Neural-network predictions for real and hypothetical materials (not first-principles results):

formula, space group, theory, result
H35C25S2N3O5, P1, ML-r²SCAN+U and HSE06, static dielectric constant ε0 3.7
ReLiC(311) slab, F-43m, ML-r2SCAN, specific surface energy 1.4 J/m^2